Estimates, from a fitted model

compound | ML-estimated bulk modulus [GPa]
Na3Ce2Ga3Ge6O21: 105
Rb2LiClO: 24.4
Lu2Ir2S7: 105
K2Mg2VZn2N5: 87
hafnium samarium oxide HfSm2O5: 146
SrSiS3: 38.5
nickel silicide NiSi3: 129
Mg2NbFeO6: 173
NdGe2C2: 101
ytterbium bismuth oxide Yb3Bi5O12: 82
Ir11(NiO15)2: 242
GdSi0.14B0.21Pd3: 145
Na2DyFeMoO7: 84
MgAl2Se4: 44.3
Cr-Fe-Os compound Cr2FeOs: 243
dicesium selenide: 13.8
DySbPdO6: 154
CrRh2O6: 207
Sc6Te5: 61
iron rhodium germanide FeRh2Ge: 222
aluminum carbide Al50C2: 79
sodium molybdenum oxide Na6Mo11O36: 41.0
GdH5C4TeBr2O7: 20.8
Ag0.26Ge0.74Te2: 31.1